Rough figures, taken from calculations and perturbed at random

[approximate HSE06] HfO2 (space group Pca21), Ti_Hf-V_O pair: transition level below conduction band (+2/+1) = 2.81 eV